# Properties predicted by machine learning for materials that may not exist (not calculations)

Zn2MgSe3 (space group Cc), Al_Mg defect, in the growth limit that most favours this defect by ML-r²SCAN with HSE06 band edges (remark: further charges may be stable) => E_form (EF at midgap) -0.4 eV
CsAgSe2O8 (space group C2/m), V_Cs defect, in the growth limit that most favours this defect by ML-r²SCAN with HSE06 band edges (remark: further charges may be stable) => E_form (EF at midgap) 1.7 eV
NbGaSr2O6 (space group I4/m), Cu_i defect, in the growth limit that most favours this defect by ML-r²SCAN with HSE06 band edges (remark: further charges may be stable) => E_form (EF at midgap) 3.4 eV
WPbO4 (space group I4_1/a), C_O defect by an ML model of the study of a defect (r²SCAN+rVV10, against HSE06's band edges) (remark: further charges may be stable) => ΔHf of the defect at EF = E_VBM + Eg/2 in its most favorable growth limit 4.2 eV
monoclinic TiBa2O4, Cr_Ti defect, in the growth limit that most favours this defect by ML-r²SCAN with HSE06 band edges (remark: further charges may be stable) => E_form (EF at midgap) -0.3 eV
AlGaSb2 (space group P-4m2), Zn_Al defect, in the growth limit that most favours this defect by ML-r²SCAN+rVV10 with HSE06 band edges (remark: further charges may be stable) => E_form (EF at midgap) 0.0 eV
MoErO4Cl (space group C2/m), H_i defect, in the growth limit that most favours this defect by ML-r²SCAN with HSE06 band edges (remark: further charges may be stable) => E_form (EF at midgap) 0.6 eV
GaAs (space group P63mc), Ca on Ga's site, in the growth that favours it most by ML-r²SCAN with HSE06 band edges (remark: further charges may be stable) => E_form (EF at midgap) 1.8 eV
ZrSiO4 (space group I4_1/amd), Ni_Zr defect, in the growth limit that most favours this defect by ML-r²SCAN with HSE06 band edges (remark: further charges may be stable) => E_form (EF at midgap) 1.6 eV
Ba2YTaO6 (space group I4/m), interstitial Al by an ML model of the study of a defect (r²SCAN, against HSE06's band edges) (remark: further charges may be stable) => ΔHf of the defect at EF = E_VBM + Eg/2 in its most favorable growth limit 0.0 eV
Ac2Sn2O7 (space group C2/m), interstitial Ac, in the growth that favours it most by ML-r²SCAN with HSE06 band edges (remark: further charges may be stable) => E_form (EF at midgap) 0.6 eV
Li2(OH)I (space group Pnma), F on O's site, in the growth that favours it most by ML-r²SCAN with HSE06 band edges (remark: further charges may be stable) => E_form (EF at midgap) 2.9 eV
CaSiO3 (space group C2/c), Cu_i defect by an ML model of the study of a defect (r²SCAN, against HSE06's band edges) (remark: further charges may be stable) => ΔHf of the defect at EF = E_VBM + Eg/2 in its most favorable growth limit 1.8 eV
AgCdAlTe3 (space group Cm), Cu on Te's site, in the growth that favours it most by ML-r²SCAN+rVV10 with HSE06 band edges (remark: further charges may be stable) => E_form (EF at midgap) 2.2 eV
PaRhSr2O6 (space group I4/m), Rh_Sr defect, in the growth limit that most favours this defect by ML-r²SCAN with HSE06 band edges (remark: further charges may be stable) => E_form (EF at midgap) 2.5 eV
benitoite-type MgKP3O9, I_O defect, in the growth limit that most favours this defect by ML-r²SCAN with HSE06 band edges (remark: further charges may be stable) => E_form (EF at midgap) 2.7 eV
Mg3N2 (space group Ia-3), Mn_Mg defect, in the growth limit that most favours this defect by ML-r²SCAN with HSE06 band edges (remark: further charges may be stable) => E_form (EF at midgap) 0.3 eV
Cd4(As2S6)3 (space group C2/m), O on S's site, in the growth that favours it most by ML-r²SCAN+rVV10 with HSE06 band edges (remark: further charges may be stable) => E_form (EF at midgap) 0.4 eV
TiZrPb2O6 (space group R3m), Br_O defect, in the growth limit that most favours this defect by ML-r²SCAN with HSE06 band edges (remark: further charges may be stable) => E_form (EF at midgap) 2.0 eV
La2SrO4 (space group Fd-3m), N_O defect, in the growth limit that most favours this defect by ML-r²SCAN with HSE06 band edges (remark: further charges may be stable) => E_form (EF at midgap) 1.6 eV
LiTa3O8 (space group C2/c), Y on Ta's site, in the growth that favours it most by ML-r²SCAN with HSE06 band edges (remark: further charges may be stable) => E_form (EF at midgap) 1.8 eV
FeAs4 (space group C222_1), Ga_As defect, in the growth limit that most favours this defect by ML-r²SCAN with HSE06 band edges (remark: further charges may be stable) => E_form (EF at midgap) 1.0 eV
CrVO4-type VInO4, Tm_In defect, in the growth limit that most favours this defect by ML-r²SCAN with HSE06 band edges (remark: further charges may be stable) => E_form (EF at midgap) 0.6 eV
Na2Ge3P3 (space group C2/m), C_P defect, in the growth limit that most favours this defect by ML-r²SCAN with HSE06 band edges (remark: further charges may be stable) => E_form (EF at midgap) 2.1 eV